Approximate values from a learned model for materials that may not exist (not simulated directly)

Within ML-r²SCAN+rVV10 with HSE06 band edges, R-3 CaSnO3(01-12) on I4/mmm Ba2ZrO4(001) is found to have a valence offset (film less substrate) of -0.68 eV.